Surrogate-model predictions

Crystal & Space group & System & Theory & Remark & Result \\
\hline
zinc-blende gallium monophosphide & F-43m & (Fe(Ga)–N(i)) defect complex & ML-predicted HSE06 & shallow levels aren't counted & (+/0) thermodynamic transition level above the valence band edge 0.1 eV \\
cubic yttrium sesquioxide & Ia-3 & (Ca(Y)–K(i)) defect complex & ML-estimated HSE06 & shallow levels aren't counted & (+/0) thermodynamic transition level above the valence band edge 0.38 eV \\
alpha-Al2O3 & R-3c & Cl on O's site next to Sr on Al's site & estimated HSE06 & shallow levels aren't counted & (3+/2+) thermodynamic transition level above the valence band edge 0.01 eV \\
3C-SiC & F-43m & In on Si's site next to Mg on Si's site & ML-predicted HSE06 & shallow levels aren't counted & (2−/3−) thermodynamic transition level above the valence band edge 1.76 eV \\
elemental silicon-I & - & (Li(Si)–v(Si)) defect complex & estimated HSE06 & shallow levels aren't counted & (−/2−) thermodynamic transition level above the valence band edge 1.07 eV \\
baddeleyite (zirconium(IV) oxide) & - & (C(O)–Co(i)) defect complex & ML-estimated HSE06 & shallow levels aren't counted & acceptor ionization energy (0/−) 3.3 eV \\
zinc-blende SiGe & - & (Sn(Ge)–v(Si)) defect complex, alloy with ordered site occupancy & ML-HSE06 & shallow levels aren't counted & (+/0) thermodynamic transition level above the valence band edge 0.07 eV \\
zinc-blende boron monoarsenide & - & (Ni(B)–H(i)) defect complex & estimated HSE06 & shallow levels aren't counted & acceptor ionization energy (0/−) 1.38 eV \\